ML estimates for possibly hypothetical materials (not first-principles results).

With ML-DFT-r2SCAN, we obtain for CdSc₂Pb₃(150) surface in #65 a work function Φ of 3.82 eV.